Estimates, from a fitted model

Columns: ML-estimated work function [eV]; ML-estimated Debye temperature θ_D [K]; ML-estimated Young's modulus [gigapascals]; ML-estimated thermal conductivity [W/(m K)]; ML-estimated mean atomic volume [Å³/atom]
W0.94Mo0.06 is 4.67, 388, 402, 120, 15.75
W0.9Mo0.1 is 4.67, 386, 400, 120, 15.75
Dy0.2Gd0.8 is 3.15, 174, 55, 6.7, 32.6
indium telluride chloride (InTeCl) is 5.05, 149, 26.3, 1.1, 31.7
CoGe2 is 4.76, 397, 176, 33, 14.39
Ru0.98Fe0.02 is 5.20, 542, 473, 90, 13.59
Sr13As6O4 is 2.89, 278, 83, 1.3, 26.2
Ca3SrO (Pm-3m, cubic) is 2.87, 272, 39.6, 24, 31.3
Ba0.08Eu0.92Gd2S4 is 3.63, 269, 88, 1.3, 23.5
RbFeAs (P4/nmm) is 2.05, 203, 42.1, 4.0, 25.9
bismuth selenochloride (BiSeCl) is 5.16, 149, 32.3, 1.0, 27.4
P0.99Sb0.01 (Cmce, orthorhombic) is 4.18, 299, 51, 23, 19.60
Li3Zr4Ag2F23 (P2_1/c, monoclinic) is 6.06, 285, 45.5, 1.5, 13.60
Yb3ScSb3Pd3 is 3.47, 201, 85, 3.4, 22.0
LaS2.7O0.3 is 4.72, 282, 74, 1.6, 22.5
CrSn is 4.36, 316, 115, 4.7, 18.08
SiGeTe is 4.65, 227, 51, 6.1, 25.3
La0.32Ca0.68B6 is 2.62, 892, 301, 28, 9.96
Nd0.94Y0.06Ga6.2 is 4.02, 298, 92, 19, 19.60
barium ozonide (BaO6) is 4.87, 221, 27.6, 1.1, 15.70
Os0.9Rh0.1 is 5.17, 465, 632, 80, 13.97
BaCeBi2S6 is 4.16, 223, 60, 0.55, 26.1
CuInSnS4 is 5.16, 272, 73, 1.6, 20.8
AgBiTe6P2 is 5.05, 153, 33.2, 0.9, 30.3
SbPt2 is 4.94, 201, 105, 14, 17.68
Ba0.4La0.6Ge2 is 3.20, 241, 68, 7.3, 24.9
La4Mg3Sn2Te3S10 is 5.02, 251, 61, 0.9, 25.6
Ge0.97Ga0.03 is 4.74, 344, 101, 12, 22.9
CaSe6 is 5.03, 172, 29.0, 1.2, 27.4
MgCu2Se4 is 5.44, 227, 47.4, 4.8, 20.9